A fitted model's guesses.

| Crystal | Space group | System | Theory | Remark | Result |
|---|---|---|---|---|---|
| cubic ZrO2(111) covered by NbP(001), fit 2 | - | - | ML-r2SCAN+rVV10 with HSE06 band edges | this method failed a lab check | electron injection barrier 1.12 eV |
| amorphous In66As23Zn11 oxide | - | - | ML-r2SCAN meta-GGA | a learned potential made the glass | static relative permittivity 14.4 |
| rubidium ditungstate | P-1, triclinic | - | ML-r2SCAN+rVV10 | - | formation enthalpy -2.38 eV per atom |
| Cr5Ba5O14 | P-3m1, trigonal | - | ML-r2SCAN+U | - | estimated band-gap energy 0.18 eV |
| Y0.82Si0.18OxNy glass (N/(N+O) = 0.22) | - | - | ML-r2SCAN+rVV10 | a learned potential made the glass | density 4.81 g/cm^3 |
| PCNF6 | Ibca | - | ML-r2SCAN meta-GGA | - | electronic part of the relative permittivity at the r²SCAN level 1.86 |
| Ge7Sn–B0.8Mg0.2O1.2N0.13 interface | - | - | ML-r2SCAN with hybrid band edges | a learned potential made the glass; this method failed a lab check | ΔEc (B0.8Mg0.2O1.2N0.13 relative to Ge7Sn) 4.44 eV |
| Mn2ScYGe2C | Cm, monoclinic | (112) surface plane | ML-r2SCAN meta-GGA | - | γ_surf 1.38 J m⁻² |